BaBi2S2Se2 (space group Pnma) / ML-r2SCAN + spin-orbit coupling / r2SCAN gap with SOC: 0.88 eV
amorphous W58Ti18P15Nb9 / ML-r²SCAN (remark: a learned potential made the glass) / average bond distance: 2.853 Å
Ge10HfPt7 (space group P2_1/m) / ML-r²SCAN / ρλ product along the best axis: 17.4 ×10⁻¹⁶ Ω m²
Mg7Ni16O32Ti (space group Cmme) / ML-r2SCAN+U / Fermi-level spin polarization magnitude: 99.4 %